Estimated by a model fitted to DFT

Within ML-r2SCAN+rVV10, SrBiO₃(011) covered by Bi(0001) (remark: this method failed a lab check: work of separation) is found to have a work of separation of 0.5 J/m^2.